Every entry in this file is a machine-learned estimate of what the listed functional would return, not a calculated or measured result. Some random noise has been added.

The entry for an interstitial Cl atom at the boundary between Si(111) and a film of YB₂ (remark: an idealized interface) records the ML-DFT-r2SCAN solute segregation energy (energy with the dopant at its preferred interface site less that with it in the semiconductor) as about -3.87 eV.
For reference, the ML-DFT-r2SCAN interfacial segregation energy for Zn at an interstitial site at the plane of contact between Au and Ge(001) (remark: an idealized interface) is about -2.5 eV.
If you need the interfacial segregation energy for one C atom in an interstitial position at the plane of contact between NbCr₂ and Si(001) (remark: an idealized interface), ML-DFT-r2SCAN gives -2.1 eV.
Going by ML-DFT-r2SCAN, the best-site segregation energy (interface minus semiconductor interior) for an interface between Ti₅Ge₃ and Ge(001) containing a substitutional In atom (remark: an idealized interface) should be about -1.0 eV.
Using ML-DFT-r2SCAN, we find that the dopant segregation energy for one Nb atom in an interstitial position at the Si(001) face beneath a layer of Tl (remark: an idealized interface) is about -0.8 eV.
ML-DFT-r2SCAN | a single Pt interstitial at the buried interface of PdGa-covered Si(111) (remark: an idealized interface) | interfacial dopant segregation energy | -1.87 eV
Result for an interstitial Sc atom at the junction of HfGe₂ and Si(001) (remark: an idealized interface), ML-DFT-r2SCAN level, energy of segregation (dopant at the optimal interface site minus dopant in the semiconductor): about -1.9 eV.
This section concerns a substitutional In atom at the interface that Si(001) forms with La₀.₈Si₀.₂O₁.₆ (remark: an idealized interface; a learned potential made the glass), whose bulk-to-interface transfer energy (dopant energy at the best interface site minus that in the semiconductor) in ML-DFT-r2SCAN is -0.41 eV.
